Calculated results with some random noise added

| Formula | Symmetry | System | Functional | Binding energy (positive if they attract) (between neutral defects) [eV] |
|---|---|---|---|---|
| monoclinic HfO2 | P21/c | nearest-neighbour configuration of substitutional Mg on the Hf site and a vacancy left by a missing O atom | approximate HSE06 | 6.88 |